Machine-learning estimates, not calculations

monoclinic HfO2 [P21/c], Ti at a Hf site next to substitutional W on the Hf sublattice by ML-predicted HSE06 -> binding energy (Fermi level at the conduction band's bottom) -0.68 eV
4H-SiC, Mg_Si-S_C pair by ML-HSE06 -> neutral complex dissociation energy 6.18 eV
wurtzite AlN [P63mc], carbon atom occupying a nitrogen site paired with iron in place of one aluminum atom by surrogate HSE06 -> binding energy (positive if they attract) (between neutral defects) 0.88 eV
wurtzite GaN [P63mc], Mo on the Ga sublattice directly beside Ca at a site normally held by Ga by surrogate HSE06 -> binding energy (positive if they attract) (Ca_Ga(-1) + Mo_Ga(+2) → Ca_Ga–Mo_Ga(+1)) 1.12 eV
β-Si3N4, Ga on Si's site next to In on Si's site by surrogate HSE06 -> binding energy (positive if they attract) (Ga_Si(-1) + In_Si(-1) → Ga_Si–In_Si(-2)) -0.73 eV
zinc-blende GaAs, Se_As-Fe_i pair by estimated HSE06 -> association energy for Se_As(+1) + Fe_i(+1) → Se_As–Fe_i(+2) -0.37 eV
bulk 2H-WSe2, single O interstitial as a nearest neighbour of Si at a site normally held by W by estimated HSE06 -> binding energy at E_F = the conduction band's bottom 0.01 eV
bulk 2H-WS2, extra Cl atom between lattice sites and an empty S lattice site on neighbouring sites by ML-HSE06 -> binding energy for all-neutral constituents 1.89 eV
corundum (Al2O3), Ca on Al's site next to Li on Al's site by ML-HSE06 -> binding energy when E_F lies at the conduction band's bottom -0.82 eV
α-quartz SiO2, N_O-Te_O complex by ML-predicted HSE06 -> binding energy of the +2 complex 1.92 eV
diamond cubic Si, 1NN complex of a single Cl atom replacing Si with the Pd_Si substitutional defect by ML-HSE06 -> binding energy (attraction positive) for Cl_Si(+1) + Pd_Si(0) → Cl_Si–Pd_Si(+1) 2 eV
alpha-quartz GeO2 [P3121], Li substituting for Ge next to an extra, interstitial O atom by ML-estimated HSE06 -> neutral-state association energy 3.26 eV
bixbyite In2O3 [Ia-3], Al on the In sublattice immediately neighbouring a single Be atom replacing In by estimated HSE06 -> binding energy of the complex formed via Al_In(0) + Be_In(-1) → Al_In–Be_In(-1) -0.04 eV